amorphous SiO2/HfO2 with an oxide layer of 50% La and 50% Nd by ML-DFT (r2SCAN) (remark: a learned potential made the glass; this method failed a lab check; the HfO2 is largely crystalline) -> shift in threshold voltage -0.62 V
amorphous SiO2/HfO2 with an oxide layer of 50% Li and 50% Rb by ML-DFT (r2SCAN) (remark: a learned potential made the glass; this method failed a lab check; the HfO2 is largely crystalline) -> shift in threshold voltage -1.61 V
amorphous SiO2/HfO2 stack with an oxide layer whose cations are 75% cesium and 25% indium by ML-DFT (r2SCAN) (remark: a learned potential made the glass; this method failed a lab check; the HfO2 is largely crystalline) -> shift in threshold voltage -1.82 V
amorphous SiO2/HfO2 stack with an oxide layer whose cations are 75% actinium and 25% titanium by ML-DFT (r2SCAN) (remark: a learned potential made the glass; this method failed a lab check; the HfO2 is largely crystalline) -> shift in threshold voltage -0.49 V
amorphous SiO2/HfO2 stack with an oxide layer whose cations are 75% niobium and 25% technetium by ML-DFT (r2SCAN) (remark: a learned potential made the glass; this method failed a lab check; the HfO2 is largely crystalline) -> shift in threshold voltage -0.29 V
amorphous SiO2/HfO2 with an oxide layer of 50% La and 50% P by ML-DFT (r2SCAN) (remark: a learned potential made the glass; this method failed a lab check; the HfO2 is largely crystalline) -> shift in threshold voltage -0.49 V
amorphous SiO2/HfO2 stack with an oxide layer whose cations are 75% molybdenum and 25% thulium by ML-DFT (r2SCAN) (remark: a learned potential made the glass; this method failed a lab check; the HfO2 is largely crystalline) -> shift in threshold voltage -0.18 V
amorphous SiO2/HfO2 stack with an oxide layer whose cations are 75% radium and 25% titanium by ML-DFT (r2SCAN) (remark: a learned potential made the glass; this method failed a lab check; the HfO2 is largely crystalline) -> shift in threshold voltage -0.93 V